Estimated by a model fitted to DFT

At the ML-predicted r2SCAN+rVV10 level, LuN(100)/SnO2(110) shows an ideal work of separation (W_sep) of 1.54 J m⁻². According to ML-predicted r2SCAN+rVV10, CaAg(001)/CoAl(110) has an ideal work of separation (W_sep) of 2.16 J m⁻². According to ML-predicted r2SCAN+rVV10, Gd2BiO2(103)/Hf2Ge(101) has an ideal work of separation (W_sep) of 2.04 J m⁻². At the ML-predicted r2SCAN+rVV10 level, PrMg(100)/YGe3(010) shows an ideal work of separation (W_sep) of 3.16 J m⁻². According to ML-predicted r2SCAN+rVV10, Mg(0001)/PtTe2(0001) has an ideal work of separation (W_sep) of 0.79 J m⁻². According to ML-predicted r2SCAN+rVV10, ilmenite-type CaSnO3(0001)/hexagonal MoTe2(0001) has an ideal work of separation (W_sep) of 0.35 J m⁻². At the ML-predicted r2SCAN+rVV10 level, R-3m Sb(0001) on Imm2 Cu2GeTe3(121) shows an ideal work of separation (W_sep) of 0.39 J m⁻². At the ML-predicted r2SCAN+rVV10 level, YSb(100)/Ag(110) shows an ideal work of separation (W_sep) of 1.29 J m⁻².